Formula	Symmetry	Method	Remark	Result
amorphous silicon tantalum scandium oxide (Ta/(Si+Ta+Sc) = 0.34, Sc/(Si+Ta+Sc) = 0.04)	-	ML-r2SCAN	a learned potential made the glass	formation energy E_f -2.95 eV per atom
amorphous silicon aluminum magnesium oxide (Al/(Si+Al+Mg) = 0.36, Mg/(Si+Al+Mg) = 0.12)	-	an ML model of a learned potential	-	density (d) 2.48 g/cm^3
C28H32N2Sb2	P-1	ML-r²SCAN+rVV10	-	mh 6.0 m0
Sr2SnGeN4	Pmn21	ML-r²SCANh	-	ion-clamped dielectric constant 5.25